# Estimates from a network trained on simulations for known or invented materials

compound	space group	system	functional	remark	VBM depth below vacuum [eV]
Li6TlSr8Br24	C2	(001) surface	ML-r2SCAN meta-GGA	-	6.34
Mg$_{4}$TeSe$_{2}$S	I$\bar{4}$2m, tetragonal	(101) face	ML-r2SCAN+rVV10	-	6.02
C$_{20}$H$_{15}$NS	Cmm2, orthorhombic	(221) face	ML-r2SCAN meta-GGA	-	5.05
CsAlTe$_{2}$	I4/mcm, tetragonal	(211) face	ML-r2SCAN+rVV10	-	4.58
CClF$_{3}$	Cmc2$_{1}$, orthorhombic	(010) face	ML-r2SCAN+rVV10	-	8.69
CeThO4	P-3m1	(01-12) surface	ML-r2SCAN meta-GGA	-	6.08
Cs$_{2}$PtBr$_{2}$	P2$_{1}$/m, monoclinic	(010) face	ML-r2SCAN+rVV10	-	3.53
K2MgGeSe4	I-42m	(001) surface	ML-r2SCAN meta-GGA	-	4.38
Fr$_{4}$Si$_{4}$Te$_{2}$S$_{11}$	P2$_{1}$2$_{1}$2$_{1}$, orthorhombic	(001) face	ML-r2SCAN+rVV10	-	4.65
BaAu$_{3}$GaS$_{4}$	C222$_{1}$, orthorhombic	(101) face	ML-r2SCAN+rVV10	-	5.60
BaSb$_{2}$Se$_{4}$	Cmcm, orthorhombic	(010) face	ML-r2SCAN meta-GGA	-	5.06
As2S2SeTeTl2	P-1	(100) facet	ML-r2SCAN+rVV10	-	4.92
Cu$_{7}$MnIn$_{10}$O$_{24}$	C2/m, monoclinic	(010) face	ML-r2SCAN meta-GGA	-	5.42
BaDyLiTe3	Cmcm	(001) surface	ML-r2SCAN meta-GGA	4f levels left out	4.94
CsRb$_{2}$KAu$_{4}$	R$\bar{3}$m, rhombohedral	(0001) face	ML-vdW-DF3-opt2	-	2.66
Ti$_{5}$Zr$_{7}$N$_{16}$	Amm2, orthorhombic	(140) face	ML-r2SCAN meta-GGA	-	5.01
LuZrO$_{3}$F	R$\bar{3}$m, rhombohedral	(10$\bar{1}$4) face	ML-r2SCAN meta-GGA	-	6.56
Ni$_{2}$ZnO$_{3}$	P$\bar{3}$m1, trigonal	(11$\bar{2}$2) face	ML-r2SCAN meta-GGA	-	4.80
Cs$_{4}$Te$_{3}$Se$_{3}$	P2$_{1}$/m, monoclinic	(011) face	ML-r2SCAN+rVV10	-	3.85
Cr$_{2}$I$_{5}$Cl	Pmmn, orthorhombic	(011) face	ML-r2SCAN+rVV10	-	6.15
BaTm$_{2}$Te$_{4}$	P2/m, monoclinic	(111) face	ML-r2SCAN meta-GGA	4f levels left out	5.01
Y$_{4}$Th$_{3}$Si$_{2}$C$_{8}$	Pc, monoclinic	(010) face	ML-r2SCAN+rVV10	-	3.25
Ca2InTaO6	P21/c	(101) surface	ML-r2SCAN meta-GGA	-	5.25
KSnP	P6$_{3}$mc, hexagonal	(20$\bar{2}$3) face	ML-r2SCAN meta-GGA	-	3.07